Estimates for ideal, clean interfaces

ML-predicted r2SCAN+rVV10 gives niobium ditelluride (10-1) (C2/m) on top of TmAu(110) (Pm-3m) a work of interfacial separation of 1.38 J m-2.

ML-predicted r2SCAN+rVV10 predicts that praseodymium dihydride (110) (Fm-3m) on top of Ni2In3(01-11) (P-3m1) has a work of interfacial separation of 1.51 J m-2.